Crystal, Space group, Case, Theory, Remark, (0/+1) charge transition level above the VBM [eV]
orthorhombic LiKTe, "Pnma, no. 62", Li_i, ML-hybrid DFT (HSE06), further charges may be stable, 3.10
monoclinic Ga2InAs3, "Cc, no. 9", As_In, ML-DD-RSH-CAM, further charges may be stable, 0.83
tetragonal SrO, "P4/nmm, no. 129", H_i, ML-hybrid DFT (HSE06), further charges may be stable, 3.37
monoclinic LiLaCaTe3, "P2_1/m, no. 11", V_Te, ML-hybrid DFT (HSE06), further charges may be stable, 1.51
MgZn7O8, Cm, Sb on Zn's site, ML-r²SCAN with HSE06 band edges, further charges may be stable, 2.77
tetragonal GaNi2Ti2Sb, "I-42d, no. 122", H_i, ML-r²SCAN with HSE06 band edges, further charges may be stable, 0.69
tetragonal ZnCd3Te4, "I-42m, no. 121", Al_Zn, ML-hybrid DFT (HSE06), further charges may be stable, 1.72
monoclinic Pt2BaP3, "P2_1/c, no. 14", O_P, ML-r²SCAN with HSE06 band edges, further charges may be stable, 0.30
monoclinic Ga2Al2LaC3N, "C2/m, no. 12", Mn_Al, ML-r²SCAN with HSE06 band edges, further charges may be stable, 0.64
monoclinic SrO2, "C2/c, no. 15", F_O, ML-hybrid DFT (HSE06), further charges may be stable, 1.15
K3(CS3)Br, R-3c, O on S's site, ML-r²SCAN with HSE06 band edges, further charges may be stable, 0.37
Cd2BeTe2Se, Cmc21, V on Be's site, ML-r²SCAN+rVV10 with HSE06 band edges, further charges may be stable, 0.99
rhombohedral OsMgF6, "R-3, no. 148", F_i, ML-r²SCAN with HSE06 band edges, further charges may be stable, 0.50
orthorhombic CaSiO3, "Pbca, no. 61", Zr_Ca, ML-hybrid DFT (HSE06), further charges may be stable, 6.00
tetragonal Ga2MgSiAs4, "I-42m, no. 121", V_As, ML-r²SCAN with HSE06 band edges, further charges may be stable, 0.81
orthorhombic AlAsO4, "Pbcn, no. 60", As_i, ML-hybrid DFT (HSE06), further charges may be stable, 4.06
orthorhombic In2MgSe4, "Pcca, no. 54", In_i, ML-r²SCAN with HSE06 band edges, further charges may be stable, 1.77
orthorhombic ZrBaS3, "Pnma, no. 62", As_S, ML-r²SCAN+rVV10 with HSE06 band edges, further charges may be stable, 0.95
monoclinic Mo3Ni3Li4O14, "P2_1, no. 4", Li_i, ML-hybrid DFT (HSE06), further charges may be stable, 3.24
cubic ScY3O6, "Ia-3, no. 206", V_Y, ML-hybrid DFT (HSE06), further charges may be stable, 1.15
orthorhombic AgK2Sb, "Cmcm, no. 63", Se_Sb, ML-hybrid DFT (HSE06), further charges may be stable, 1.63
monoclinic MgNa2GeTe4, "C2, no. 5", V_Ge, ML-r²SCAN+rVV10 with HSE06 band edges, further charges may be stable, 0.65
tetragonal Mn2AgAsS4, "I-42m, no. 121", Mo_As, ML-r²SCAN with HSE06 band edges, further charges may be stable, 0.78
monoclinic GaCuTeS, "Cc, no. 9", Cr_Ga, ML-r²SCAN with HSE06 band edges, further charges may be stable, 0.24
ZrO2, Pbca, V on Zr's site, ML-r²SCAN with HSE06 band edges, further charges may be stable, 2.21
trigonal Zn2Ba2O2SeS, "P3m1, no. 156", V_O, ML-hybrid DFT (HSE06), further charges may be stable, 1.68
monoclinic CrAlLa3S7, "P2_1, no. 4", P_Cr, ML-hybrid DFT (HSE06), further charges may be stable, 1.05
Na3BP2, P21/c, interstitial B, ML-r²SCAN with HSE06 band edges, further charges may be stable, 1.01
tetragonal Ga2BeTe4, "I-4, no. 82", Te_Ga, ML-r²SCAN with HSE06 band edges, further charges may be stable, 0.55
triclinic Ga2ZnSeS3, "P1, no. 1", Li_i, ML-r²SCAN+rVV10 with HSE06 band edges, further charges may be stable, 3.05
monoclinic YKP4O12, "P2_1, no. 4", S_P, ML-hybrid DFT (HSE06), further charges may be stable, 4.11